Estimates, from a fitted model

Columns: ML-estimated thermal conductivity [W/mK]; ML-estimated Debye temperature [K]; ML-estimated formation enthalpy [eV/atom]; ML-estimated bulk modulus B [gigapascals]; ML-estimated highest phonon frequency [cm⁻¹]
trigonal BaTePdO₆ (P312, trigonal) | 4.35 323 -1.54 87 675
Cd₀.₀₆Fe₀.₉₄Te | 2.60 184 -0.15 31.0 242
YRhS₃ | 3.37 349 -1.42 107 369
KAg5Se3 | 0.250 160 -0.37 42.2 200
K₃LuW₂CO₁₁ | 1.16 297 -2.46 58 1381
TiCoN | 12.3 679 -1.14 269 578
Sn₀.₉₅Ge₀.₀₅Se | 1.18 191 -0.44 33.8 180
hexagonal CsBaBi (P-62m, hexagonal) | 0.58 110 -0.86 17.2 114